Output of a DFT surrogate for known or invented materials (not calculations)

According to ML-r²SCAN, amorphous HfSiO4 with a Tl3In metal gate, with 2 O/nm² at the interface (remark: a learned potential made the glass; this method failed a lab check) has a WF_eff of 4.66 eV. At the ML model of the study of adsorption in HSE06+D4 (starting from r2SCAN's structures) level, the orthorhombic WCrP2 (001) surface (Amm2, #38) shows a S* adsorption energy ΔE_ads (hybrid DFT, HSE06+D4) of -2.45 eV. According to ML-r²SCAN, orthorhombic Ba3SnGe3Se (Pnma, #62) has an effective hole mass of 0.85 m0. At the ML-r²SCAN level, monoclinic RbNaThO3 (P21/m, #11) shows a predicted VBM–CBM gap of 3.66 eV.